Approximate values from a learned model for possibly hypothetical materials.

Formula & Symmetry & System & Functional & Remark & Result \\
\hline
interface of HgMgTe (Hg content 43.75%) with Zn0.125Mg0.875S0.0625Te0.9375, (110) orientation, at the in-plane lattice constant of CdTe & - & - & ML-HSE06 with spin–orbit coupling & this method failed a lab check & conduction band lineup (Zn0.125Mg0.875S0.0625Te0.9375 measured from Hg0.4375Mg0.5625Te) 0.79 eV \\
Ga3Fe6Co6As4Pt & Cmcm & - & ML-GGA-PBEsol & - & shear modulus G 65 GPa \\
CaF2(111) on orthorhombic perovskite BaTiO3(100) & - & - & ML-r²SCAN+rVV10 with HSE06 band edges & - & valence band lineup (CaF2 measured from BaTiO3) -2.71 eV \\
amorphous Mg64Ni36 oxide & - & - & ML-r²SCAN & a learned potential made the glass & zero-frequency dielectric constant 11.0 \\
HfPtSb & Pnma & - & ML-revTPSS & - & predicted band gap 0.00 eV \\
amorphous SiAlON (21 at.% Si, 19.4 at.% Al, 37 at.% O and 22.7 at.% N) & - & - & an ML model of a learned potential & - & ρ_mass 2.81 g/cm3 \\
TePt2InRu & P4/nmm & - & ML-r²SCAN & - & predicted band gap 0.00 eV \\
amorphous Co-B-P-Ta (29 at.% B, 9 at.% P and 6 at.% Ta, balance Co) & - & - & ML-r²SCAN & a learned potential made the glass; the modulus is about 15% above a fully relaxed glass's & E-modulus 209 GPa \\
Hg in Al at 750 K & - & - & ML-r²SCAN & - & ΔG_seg at grain boundaries -0.42 eV \\
Li3PaGe2O6 & C2/m & - & ML-r²SCAN & - & hole effective mass m_h* 1.27 m₀ \\
amorphous Te-Ge-Se (31 at.% Ge and 16 at.% Se, balance Te) & - & - & ML-r²SCAN with HSE06's shift & a learned potential made the glass; this method failed a lab check & predicted optical band gap E_g from the Tauc plot 0.66 eV \\
LiPrS2 & P2_1/c & Li_i defect & ML-DD-RSH-CAM & further charges may be stable; 4f levels left out & E(0/+) - E_VBM 2.95 eV \\
TaNi2Ga/H-terminated diamond(111) & - & - & ML-r²SCAN with HSE06 band edges & this method failed a lab check & Schottky barrier Φ_n 4.84 eV \\
Lu2Zr2O7 & Fd-3m & Lu vacancy (Va_Lu) diffusion, ion charge: 3, path: the easiest & ML-r²SCAN on a learned potential's paths & - & migration energy ΔE_m 2.26 eV \\
Ti10Si3SbAu2 & I4/mcm & - & ML-GGA-PBEsol & - & shear modulus G 73 GPa \\
Er4BeMo6O25 & I-43m & - & ML-HSE & 4f levels left out & predicted band gap 4.95 eV \\
amorphous Zr-Ti-O (cation ratio Zr:Ti = 82:18) & - & - & ML-r²SCAN+rVV10 & a learned potential made the glass & energy of formation -3.61 eV per atom \\
YRh5 on SiGe(110) & - & - & ML-r²SCAN & - & specific interfacial energy -2.52 J/m2 \\
Ba5SnTe6 & C2/m & La_Ba defect & ML-r²SCAN+rVV10 with HSE06 band edges & further charges may be stable & E(0/+) - E_VBM 2.24 eV \\
amorphous Te-Sb-Ge (34 at.% Sb and 27 at.% Ge, balance Te) & - & - & ML-r²SCAN & a learned potential made the glass & zero-frequency dielectric constant 40.9 \\
(112) RuGa2Al surface & I-4m2 & - & ML-RPBE & - & hydrogen adsorption energy calculated with the RPBE functional -0.30 eV \\
CoGeS3 & Cc & - & ML-r²SCANh & - & static ε_r 8.4 \\
SrIn4Hg3Se10 & C2 & Dy_Sr defect & ML-HSE & further charges may be stable; 4f levels left out & acceptor ionization energy (-/0) 1.62 eV \\
SnIrS4 & C2/m & - & ML-r²SCAN & - & shear modulus G 22.2 GPa \\